{"formula": "Zn(0001)–α-In₂Se₃ monolayer (octahedral In down) interface", "xc": "ML-r²SCAN+rVV10 with HSE06 band edges", "remark": "this method failed a lab check", "electron barrier [eV]": -0.5}
{"formula": "Td-MoTe₂–WSi₂N₄ monolayer interface", "xc": "ML-r²SCAN+rVV10 with HSE06 band edges", "remark": "this method failed a lab check", "electron barrier [eV]": 1.7}
{"formula": "VN(100)–HfSe₂ monolayer interface", "xc": "ML-r²SCAN+rVV10 with HSE06 band edges", "remark": "this method failed a lab check", "electron barrier [eV]": 0.2}
{"formula": "VSe₂–PtTe₂ monolayer interface", "xc": "ML-r²SCAN+rVV10 with HSE06 band edges", "remark": "this method failed a lab check", "electron barrier [eV]": 0.8}
{"formula": "Re(10-10)–PtS₂ monolayer interface", "xc": "ML-r²SCAN+rVV10 with HSE06 band edges", "remark": "this method failed a lab check", "electron barrier [eV]": 1.8}
{"formula": "IrTe₂–MoSi₂N₄ monolayer interface", "xc": "ML-r²SCAN+rVV10 with HSE06 band edges", "remark": "this method failed a lab check", "electron barrier [eV]": 1.4}
{"formula": "Sn(100)–arsenene monolayer interface", "xc": "ML-r²SCAN+rVV10 with HSE06 band edges", "remark": "this method failed a lab check", "electron barrier [eV]": 0.7}
{"formula": "monolayer SnSe on Pd(110)", "xc": "ML-r²SCAN+rVV10 with HSE06 band edges", "remark": "this method failed a lab check", "electron barrier [eV]": 0.7}